ML-r2SCAN predicts that Sr3Nb2O8 (111) in C2/m, monoclinic has a filled surface states above valence top of 0.209 eV.

ML-r2SCAN predicts that K2ZnSiO4 (110) in Pca21, orthorhombic has a filled surface states above valence top of 0.410 eV.